Surrogate-model predictions

a MgTe2(100)/NaF(100) stack was studied in ML-estimated r2SCAN+rVV10, where its work of separation equals 0.2 J/m².

a NdAlO3(01-12)/MoO3(100) stack was studied in ML-estimated r2SCAN+rVV10, where its work of separation equals 1.23 J/m².

a Xe(111)/InAs(110) stack was studied in ML-estimated r2SCAN+rVV10, where its work of separation equals 0.17 J/m².

a Pd2B(110)/RbTbS2(0001) stack was studied in ML-estimated r2SCAN+rVV10 (remark: this method failed a lab check: work of separation), where its work of separation equals 0.44 J/m².

Within ML-estimated r2SCAN+rVV10, a PtO2(110)/SnO2(101) stack is found to have a work of separation of 1.9 J/m².

Cmcm CrB(010) on Pnma SrH2(100) was studied in ML-estimated r2SCAN+rVV10 (remark: this method failed a lab check: work of separation), where its work of separation equals 1.89 J/m².

Within ML-estimated r2SCAN+rVV10, Im-3m W(110) on R32 Ni3S2(01-12) is found to have a work of separation of 3.76 J/m².

a SrTl(110)/BaNb4O6(001) stack was studied in ML-estimated r2SCAN+rVV10, where its work of separation equals 1.17 J/m².

Cmce KO(110) on Pn-3m Ag2O(110) was studied in ML-estimated r2SCAN+rVV10, where its work of separation equals 1.14 J/m².

a Ta2Ni(211)/Ba2ZnBi2(011) stack was studied in ML-estimated r2SCAN+rVV10 (remark: this method failed a lab check: work of separation), where its work of separation equals 2.11 J/m².

P21/m ZrS3(001) on P6222 CrSi2(10-10) was studied in ML-estimated r2SCAN+rVV10, where its work of separation equals 1.79 J/m².

Within ML-estimated r2SCAN+rVV10, P63/m Ti3Se4(10-10) on Pm-3m YPd3(110) is found to have a work of separation of 1.98 J/m².

Within ML-estimated r2SCAN+rVV10, Pmmn CuTe(001) on P-3m1 Er2O2Se(0001) (remark: this method failed a lab check: work of separation) is found to have a work of separation of 0.3 J/m².

Within ML-estimated r2SCAN+rVV10, a LiPb(10-11)/Nb5Se4(110) stack is found to have a work of separation of 1.09 J/m².

Within ML-estimated r2SCAN+rVV10, Ca(001) on YVO4(110) (zircon structure) (remark: this method failed a lab check: a work of adhesion's change between two substrates) is found to have a work of separation of 1.33 J/m².

a SrTl(110)/BaZrN2(001) stack was studied in ML-estimated r2SCAN+rVV10 (remark: this method failed a lab check: work of separation), where its work of separation equals 0.64 J/m².

Within ML-estimated r2SCAN+rVV10, P63/mmc MnSb(10-10) on I-4 Zr3Te(110) is found to have a work of separation of 2.87 J/m².

a NiSi2(111)/Pb(111) stack was studied in ML-estimated r2SCAN+rVV10, where its work of separation equals 1.43 J/m².

Within ML-estimated r2SCAN+rVV10, a VTc(110)/Rb2PtC2(10-10) stack (remark: this method failed a lab check: work of separation) is found to have a work of separation of 0.56 J/m².

P-62m TaN(10-10) on Pm-3n Nb3Te(110) was studied in ML-estimated r2SCAN+rVV10, where its work of separation equals 4.74 J/m².

P-3m1 Sc2C(0001) on Fm-3m Li2S(111) was studied in ML-estimated r2SCAN+rVV10 (remark: this method failed a lab check: work of separation), where its work of separation equals 0.69 J/m².

Within ML-estimated r2SCAN+rVV10, a Co2B(110)/NiSb(10-11) stack is found to have a work of separation of 3.82 J/m².

a GdNbO4(22-1)/FeSi2(010) stack was studied in ML-estimated r2SCAN+rVV10, where its work of separation equals 1.06 J/m².

a CoPt(101)/Pd4Se(100) stack was studied in ML-estimated r2SCAN+rVV10, where its work of separation equals 3.17 J/m².